Machine-learning estimates, not calculations

Within surrogate HSE06, N at an interstitial site directly beside one Sn atom in place of a host In atom in InGaZnO4 in P2/m (an ordered alloy) (remark: shallow levels aren't counted) is found to have an energy of the +1/0 transition above the valence band top of 1.78 eV.
Within ML-HSE06, the Ag_In-Lu_In complex in bixbyite In2O3 (remark: shallow levels aren't counted) is found to have a transition level above valence band (0/-1) of 1.19 eV.
Within ML-HSE06, the Al_Ga-Si_O complex in β-Ga2O3 (remark: shallow levels aren't counted) is found to have a transition level for 0/-1 relative to the VBM of 3.58 eV.
Within ML-estimated HSE06, B on Be's site next to interstitial Ni in bromellite (BeO) (remark: shallow levels aren't counted) is found to have a transition level above valence band (-1/-3) of 8.05 eV.
The Be_Hf-N_i pair in monoclinic HfO2 was studied in surrogate HSE06 (remark: shallow levels aren't counted), where its transition level above valence band (+3/+1) equals 0.94 eV.
Ti occupying one Al site adjacent to F at an interstitial site in theta-Al2O3 was studied in ML-HSE06 (remark: shallow levels aren't counted), where its transition level above valence band (+1/0) equals 0.64 eV.
A defect pair of substitutional Bi and an interstitial vanadium atom in diamond cubic Si in Fd-3m was studied in ML-hybrid DFT (HSE06) (remark: shallow levels aren't counted), where its transition level above valence band (+2/+1) equals 0.57 eV.
The Ba_Hf-Lu_Hf complex in HfSiO4 in I41/amd was studied in surrogate HSE06 (remark: shallow levels aren't counted), where its energy of the -2/-3 transition above the valence band top equals 1.93 eV.